Calculated results with some random noise added

According to approximate HSE06, the Ge_Si-Si_N pair in beta-Si3N4 (remark: Ge_Si–Si_N(+1) can rearrange into a lower defect; the host may rearrange around Ge_Si–Si_N(+1); Ge_Si–Si_N can rearrange into a lower defect) has a transition level below conduction band (+1/-1) of 3.84 eV.

According to approximate HSE06, substitutional phosphorus on the silicon sublattice next to an Y_Zr substitution in zircon, ZrSiO4 has a binding energy (positive if they attract) (between neutral defects) of 6.37 eV.